Surrogate-model predictions

crystal, functional, ideal work of separation (W_sep) [J/m^2]
film of ZrTe5(010) [Cmcm] on Ti3SiC2(0001) [P63/mmc], ML-estimated r2SCAN+rVV10, 2.51